Q: What does ML-r2SCAN give for tetragonal Mo$_2$MnLa$_9$ (P4/mmm, #123)?
A: The interband ε2 (0.75 eV) is 65.

Task: estimate the ML-r2SCAN+U shifted to the HSE06 gap result for tetragonal Sr$_2$SnO$_4$ (I4/mmm, #139).
Answer: refractive index at 589 nm (across c) 1.88

Task: estimate the ML-r2SCAN result for monoclinic Mg$_4$PdAg$_{15}$ (C2, #5).
Answer: interband ε2 (0.75 eV) 31.9

Task: estimate the ML-r2SCAN+rVV10 result for orthorhombic C$_8$H$_9$BrO$_2$ (Pnma, #62).
Answer: distance to the next conduction band 0.00 eV

Task: estimate the ML-r2SCAN result for cubic Co$_2$NiGe (Fm$\bar{3}$m, #225).
Answer: volume 11.2 Å³/atom

Q: What does ML-DD-r2SCANH with spin-orbit coupling give for triclinic Hf$_2$B$_2$O$_7$ (P$\bar{1}$, #2)?
A: The excess of the least direct gap over the band gap by DD-r2SCANH is 0.089 eV.

Task: estimate the ML-r2SCAN result for triclinic Hf$_{12}$Co$_3$B$_3$N$_4$ (P1, #1).
Answer: states at Fermi level 0.404 per eV per atom

Q: What does ML-r2SCAN give for CaTmCo7Si9 (Pm-3m)?
A: The interband ε2 (3 eV) is 13.1.